Estimates, from a fitted model

Table. ML-estimated energy gap [eV].
As₀.₅P₁.₅O₃ = 4.4
C₂S₃Au₂F₄ = 2.8
NbO₁.₇₆S₀.₂₄ (P6₃/mmc, No. 194) = 0.53
Sr₂Fe₀.₀₈Ni₀.₉₂WO₆ = 2.7
Sr₄Sb₃ = 0.76
Cs2Na0.9K0.1BiBr6 = 2.6
Sr₁.₅La₀.₅FeSbO₆ = 2.1
LiTaN₂ = 1.9
MoRh2S6 = 1.2
Y₀.₂₅₂In₀.₅₈₈Te (Fm-3m, No. 225) = 0.64
ZnCu2SiBr4 = 3.1
Gd₂SiCl₂ = 0.34
Be₀.₁₁Zn₀.₈₉O = 3.6
Ir₀.₆₃₆₅Ru₀.₀₃₃₅Se₂ = 0.65
LiPbCBrO₃ = 4.0
LiVTeS₅ = 1.5
Cu₂NiSe₄Ge = 1.1
Rb2CeBr6 = 3.0
Ba₆HoTa₃Sb₂S₂₀ = 1.8
KInI₄O₁₂ = 4.2
Rb₀.₈Na₁.₂Si₃SnO₉ = 5.8
Hg₂CS₂Cl₂ = 3.1
Nb₄CuO₁₁ = 1.7
Ba₀.₆Sr₀.₄HgSe₂ (Pmc2₁, No. 26) = 1.6